# Predictions of a model fitted to DFT for materials that may not exist

We ran ML-r²SCAN+rVV10 on Br₅Ca₄P [C2/m, No. 12] and found that its K0 is 25.6 GPa.